Values estimated by a neural network for real and hypothetical materials:

At the ML-r2SCAN level, the (2 -1 0) surface plane of C19H13NO [P-1] (from the bulk band edges) shows an ionization potential of 5.38 eV.

According to ML-r2SCAN, the (0 1 0) surface plane of Ca3Al2N4 [P2_1/c] (from the bulk band edges) has an ionization potential of 3.56 eV.

According to ML-HSE06, the (001) surface of NaNb13O33 [C2/m] (from the bulk band edges) has an ionization potential of 7.51 eV.

At the ML-HSE06 level, the (010) surface of C26H30Co2N16O6 [P-1] (from the bulk band edges) shows an ionization potential of 6.21 eV.

According to ML-HSE06, the (0 1 0) surface plane of Rb2AgTlO3 [P2_1/c] (from the bulk band edges) has an ionization potential of 4.77 eV.

According to ML-HSE06, the (0001) surface plane of Zn5Te4S [R3m] (from the bulk band edges) has an ionization potential of 5.38 eV.

At the ML-HSE06 level, the (10-14) surface plane of SrO [P6_3/mmc] (from the bulk band edges) shows an ionization potential of 4.11 eV.

At the ML-HSE06 level, the (210) surface of Ba2SiTiO6 [Fm-3m] (from the bulk band edges) shows an ionization potential of 6.00 eV.